Surrogate-model predictions

[estimated DFT-HSE06] ZnGaInO4 in P2/m, P_O-H_i pair, ordered alloy (remark: shallow levels aren't counted): transition level ε(+6/+4) measured from the VBM = 0.73 eV
[ML-predicted DFT-HSE06] monoclinic HfO2 in P21/c, Hf_O-Sn_Hf pair (remark: shallow levels aren't counted): transition level ε(-3/-4) measured from the VBM = 5.66 eV
[ML-predicted DFT-HSE06] tetragonal GeO2, Ti_Ge-Y_Ge pair (remark: shallow levels aren't counted): transition level ε(+1/0) measured from the VBM = 0.3 eV
[ML-DFT-HSE06] CuAu-I ordered GaInAs2, Na_Ga-Sc_Ga pair, ordered alloy (remark: shallow levels aren't counted): transition level ε(0/-1) measured from the VBM = 0.14 eV
[ML-estimated DFT-HSE06] beta-SiC, Be_Si-P_Si pair (remark: shallow levels aren't counted): transition level ε(0/-1) measured from the VBM = 0.82 eV
[ML-predicted DFT-HSE06] rhombohedral LaAlO3 in R-3c, Li on La's site next to Mo on La's site (remark: shallow levels aren't counted): transition level ε(-1/-2) measured from the VBM = 3.74 eV
[estimated DFT-HSE06] β-Ga2O3, Sn_Ga-Na_i pair (remark: shallow levels aren't counted): transition level ε(+2/0) measured from the VBM = 4.13 eV
[ML-DFT-HSE06] ZrHfO4 in Pc, Ga_Hf-Ti_Zr pair, ordered alloy (remark: shallow levels aren't counted): transition level ε(+1/0) measured from the VBM = 0.65 eV
[surrogate DFT-HSE06] Cu2O in Pn-3m, N on O's site next to Ni on Cu's site (remark: shallow levels aren't counted): transition level ε(+1/0) measured from the VBM = 0.09 eV
[ML-predicted DFT-HSE06] monoclinic ZrO2, S_O-Y_Zr pair (remark: shallow levels aren't counted): transition level ε(+7/+5) measured from the VBM = 0.24 eV
[ML-DFT-HSE06] cubic ceric oxide, defect pair of a manganese interstitial and a silver atom occupying a cerium lattice site (remark: shallow levels aren't counted): transition level ε(+1/0) measured from the VBM = 1.83 eV
[ML-estimated DFT-HSE06] Ge-I, Ga_Ge-Mg_Ge pair (remark: shallow levels aren't counted): transition level ε(-1/-2) measured from the VBM = 0.27 eV
[ML-DFT-HSE06] zinc-blende ZnSe in F-43m, V_Se-Na_i pair (remark: shallow levels aren't counted): transition level ε(+3/+1) measured from the VBM = 0.85 eV
[estimated DFT-HSE06] diamond cubic Si in Fd-3m, C on Si's site next to O on Si's site (remark: shallow levels aren't counted): transition level ε(-1/-2) measured from the VBM = 1.09 eV
[ML-predicted DFT-HSE06] h-BN, N_B-V_N pair (remark: shallow levels aren't counted): transition level ε(-1/-2) measured from the VBM = 5.25 eV
[ML-DFT-HSE06] low quartz (SiO2), V_O-K_i pair (remark: shallow levels aren't counted): transition level ε(+1/0) measured from the VBM = 6.05 eV